{"formula": "Rh4TaMg", "sg": "C2/m", "xc": "ML-DFT (r2SCAN)", "spectral extent of optical hyperbolicity [eV]": 0.000}
{"formula": "NdAuTe", "sg": "P4/nmm", "xc": "ML-r2SCAN+rVV10", "spectral extent of optical hyperbolicity [eV]": 0.000}
{"formula": "RhCoNb", "sg": "Ima2", "xc": "ML-DFT (r2SCAN)", "spectral extent of optical hyperbolicity [eV]": 0.000}
{"formula": "Zn3Rh4Mn", "sg": "Pmmm", "xc": "ML-DFT (r2SCAN)", "spectral extent of optical hyperbolicity [eV]": 0.000}
{"formula": "SnGaMg14", "sg": "P4/mmm", "xc": "ML-DFT (r2SCAN)", "spectral extent of optical hyperbolicity [eV]": 0.000}
{"formula": "Ti4InC3", "sg": "P63/mmc", "xc": "ML-DFT (r2SCAN)", "spectral extent of optical hyperbolicity [eV]": 0.000}
{"formula": "SrLaGa2", "sg": "Amm2", "xc": "ML-DFT (r2SCAN)", "spectral extent of optical hyperbolicity [eV]": 0.000}
{"formula": "Sb2Au3Zn", "sg": "Imm2", "xc": "ML-DFT (r2SCAN)", "spectral extent of optical hyperbolicity [eV]": 0.000}
{"formula": "AlAu5Ag4", "sg": "P4/mmm", "xc": "ML-DFT (r2SCAN)", "spectral extent of optical hyperbolicity [eV]": 0.000}
{"formula": "Li4Ba", "sg": "P63/mmc", "xc": "ML-DFT (r2SCAN)", "spectral extent of optical hyperbolicity [eV]": 0.000}
{"formula": "SnSc6As2Se3", "sg": "C2/m", "xc": "ML-DFT (r2SCAN)", "spectral extent of optical hyperbolicity [eV]": 0.000}
{"formula": "RhGe6Sn2", "sg": "C2/m", "xc": "ML-DFT (r2SCAN)", "spectral extent of optical hyperbolicity [eV]": 0.000}
{"formula": "Ga5InCa3Ba2", "sg": "P-6m2", "xc": "ML-DFT (r2SCAN)", "spectral extent of optical hyperbolicity [eV]": 0.000}
{"formula": "Sc6Co2Sb", "sg": "Immm", "xc": "ML-DFT (r2SCAN)", "spectral extent of optical hyperbolicity [eV]": 0.000}
{"formula": "TiIn5RhAu6F3", "sg": "Pnma", "xc": "ML-DFT (r2SCAN)", "spectral extent of optical hyperbolicity [eV]": 0.003}
{"formula": "Y4Ta3Ti4MoIr8", "sg": "P3m1", "xc": "ML-DFT (r2SCAN)", "spectral extent of optical hyperbolicity [eV]": 0.000}
{"formula": "Nb5Cu4Zn", "sg": "P4/mmm", "xc": "ML-DFT (r2SCAN)", "spectral extent of optical hyperbolicity [eV]": 0.000}
{"formula": "RhGeO4", "sg": "C2/m", "xc": "ML-r2SCAN+rVV10", "spectral extent of optical hyperbolicity [eV]": 0.002}
{"formula": "Mg2Ag4Sn3As", "sg": "P-4m2", "xc": "ML-DFT (r2SCAN)", "spectral extent of optical hyperbolicity [eV]": 0.000}
{"formula": "Ho4BPSe2", "sg": "P2/m", "xc": "ML-DFT (r2SCAN)", "spectral extent of optical hyperbolicity [eV]": 0.000}
{"formula": "Ba5SrPt4", "sg": "C2/m", "xc": "ML-DFT (r2SCAN)", "spectral extent of optical hyperbolicity [eV]": 0.000}
{"formula": "Mn8Fe10SiAg", "sg": "R3m", "xc": "ML-DFT (r2SCAN)", "spectral extent of optical hyperbolicity [eV]": 0.000}
{"formula": "Y3CuIrRh4", "sg": "P3m1", "xc": "ML-DFT (r2SCAN)", "spectral extent of optical hyperbolicity [eV]": 0.000}
{"formula": "Rh2PtZn", "sg": "Cm", "xc": "ML-DFT (r2SCAN)", "spectral extent of optical hyperbolicity [eV]": 0.000}
{"formula": "Ta6VGe2BiC4", "sg": "Cm", "xc": "ML-DFT (r2SCAN)", "spectral extent of optical hyperbolicity [eV]": 0.000}
{"formula": "Ca2Mg5Cu6Ge7Pd2", "sg": "Cm", "xc": "ML-DFT (r2SCAN)", "spectral extent of optical hyperbolicity [eV]": 0.000}
{"formula": "LiK8Te6", "sg": "I-42m", "xc": "ML-r2SCAN+rVV10", "spectral extent of optical hyperbolicity [eV]": 1.019}
{"formula": "Ba3Bi4SbIrPd2", "sg": "Cmcm", "xc": "ML-r2SCAN+rVV10", "spectral extent of optical hyperbolicity [eV]": 0.000}
{"formula": "CaY2LuGe3", "sg": "I-4m2", "xc": "ML-DFT (r2SCAN)", "spectral extent of optical hyperbolicity [eV]": 0.000}
{"formula": "NbMoCo6", "sg": "P-6m2", "xc": "ML-DFT (r2SCAN)", "spectral extent of optical hyperbolicity [eV]": 0.000}
{"formula": "CaLa2In4As3", "sg": "P-4m2", "xc": "ML-DFT (r2SCAN)", "spectral extent of optical hyperbolicity [eV]": 0.000}
{"formula": "Ho2B5", "sg": "I4/mmm", "xc": "ML-DFT (r2SCAN)", "spectral extent of optical hyperbolicity [eV]": 0.000}